Output of a DFT surrogate for materials that may not exist

[ML-HSE06 + SOC] junction between In0.1875Ga0.8125As0.1875P0.8125 and Zn0.625Hg0.375S (substrate: GaAs(001)) (remark: this method failed a lab check): ΔEc (Hg0.375Zn0.625S relative to In0.1875Ga0.8125As0.1875P0.8125) = -0.76 eV
[ML-r²SCAN+rVV10] Bi4 Cd1 Te7(10-13) (P-3m1): surface energy per unit area = 0.45 J/m²
[ML-HSE06 hybrid DFT] O48 Pu1 Sr16 Ti15 (R-3): predicted bandgap = 2.96 eV
[ML-r2SCAN meta-GGA] Sr3CrSbO7 (I4mm): r2SCAN-BTE orientationally averaged lattice thermal conductivity at 300 K in the isotopically pure limit = 4.2 W/m-K
[ML-r²SCAN+rVV10] RbClO4 (P6222), (0001) surface: surface energy per unit area = 0.23 J/m²
[ML-r²SCAN+rVV10 with HSE06 band edges] P63/mmc La(0001) on Fd-3m ZnRh2O4(111) (remark: this method failed a lab check): Schottky barrier height for electrons = 0.77 eV
[ML-HSE06 hybrid DFT] Al2 As5 Au1 Si1 Sn1 (Cm): predicted bandgap = 0.37 eV
[ML-r²SCAN with HSE06 band edges] ZnGeN2 (Cmce), interstitial H (remark: further charges may be stable): ε(+/0) − Ev = 2.81 eV
[ML-HSE06 hybrid DFT] Ba1 Ge1 S2 (R-3): predicted bandgap = 2.37 eV
[ML-r²SCAN+rVV10 with HSE06 band edges] Fd-3m Si(100) on Immm CsS(101), fit 2: ΔEv (Si relative to CsS) = 0.94 eV
[ML-r2SCAN meta-GGA] Al7 Rh2 Ti5 (Cmcm): predicted bandgap = 0.00 eV
[ML-HSE06 hybrid DFT] Cr1 F1 O4 Se1(11-1) (C2/c), from the bulk band edges: valence band maximum below the vacuum level = 9.58 eV
[ML-r2SCAN meta-GGA] As1 P1 Se2 Te1 (P2/c) (remark: without LO-TO splitting): highest Γ-point phonon frequency = 431 1/cm
[ML-r2SCAN meta-GGA] As2 Mg19 N10 Te1(10-10) (P6_3/mmc): valence band maximum below the vacuum level = 4.07 eV
[ML-r²SCAN+rVV10] amorphous Ge15Te5Se80 (remark: a learned potential made the glass): energy of formation ΔEf = -0.04 eV per atom
[ML-r2SCAN meta-GGA] Ge1 Na2 O6 U1 (P4_2/m): predicted bandgap = 2.55 eV